Learned estimates of DFT results for possibly hypothetical materials:

| compound | space group | case | theory | result |
|---|---|---|---|---|
| NaCdVS4 | Cmcm, No. 63 | for T = 300 K | ML-DFT (r2SCAN) | κ_lat without phonon-isotope scattering 0.86 W/(m K) |
| Pt3SnO8 | P21/c, No. 14 | temperature: 300 | ML-DFT (r2SCAN) | average lattice thermal conductivity κ_L at 300 K without isotope scattering (Boltzmann transport equation, r2SCAN) 41 W/(m K) |
| Hf7TiO16 | P1, No. 1 | for T = 300 K | ML-DFT (r2SCAN) | κ_lat without phonon-isotope scattering 4.4 W/(m K) |
| GeSbSe | Pnna, No. 52 | - | ML-r²SCAN+D4 | average lattice thermal conductivity κ_L at 300 K without isotope scattering (Boltzmann transport equation, r2SCAN) 2.00 W/(m K) |
| AlMn3O8 | P63mc, No. 186 | for T = 300 K | ML-r²SCAN+U | κ_lat without phonon-isotope scattering 22.7 W/(m K) |
| Ra2SrS3 | P-3m1, No. 164 | - | ML-r²SCAN+rVV10 | average lattice thermal conductivity κ_L at 300 K without isotope scattering (Boltzmann transport equation, r2SCAN) 3.6 W/(m K) |
| Be5Te4Se | Imm2, No. 44 | temperature: 300 | ML-r²SCAN+rVV10 | average lattice thermal conductivity κ_L at 300 K without isotope scattering (Boltzmann transport equation, r2SCAN) 63 W/(m K) |
| Li2CaGeTe4 | I-4, No. 82 | - | ML-r²SCAN+rVV10 | average lattice thermal conductivity κ_L at 300 K without isotope scattering (Boltzmann transport equation, r2SCAN) 0.88 W/(m K) |
| Zn2Be8Se7S3 | Fdd2, No. 43 | - | ML-r²SCAN+rVV10 | average lattice thermal conductivity κ_L at 300 K without isotope scattering (Boltzmann transport equation, r2SCAN) 22.8 W/(m K) |
| ZnAl2SnN4 | P-42m, No. 111 | temperature: 300 | ML-DFT (r2SCAN) | average lattice thermal conductivity κ_L at 300 K without isotope scattering (Boltzmann transport equation, r2SCAN) 74 W/(m K) |
| SrYGa3O7 | Cmm2, No. 35 | temperature: 300 | ML-DFT (r2SCAN) | average lattice thermal conductivity κ_L at 300 K without isotope scattering (Boltzmann transport equation, r2SCAN) 1.48 W/(m K) |
| Ba5Sn2Sb2O14 | R3, No. 146 | for T = 300 K | ML-DFT (r2SCAN) | κ_lat without phonon-isotope scattering 2.36 W/(m K) |